The ML-estimated electronic dielectric constant of N5V3 is 13.8.